These calculated values have been blurred a little, so none is exact

Crystal & Case & Theory & E$_{CBM}$ - E(+2/+1) [eV] \\
\hline
alpha-Al$_{2}$O$_{3}$ & ($\mathrm{Cl_{O}}$ + $\mathrm{V_{O}}$) complex & approximate hybrid DFT (HSE06) & 5.04 \\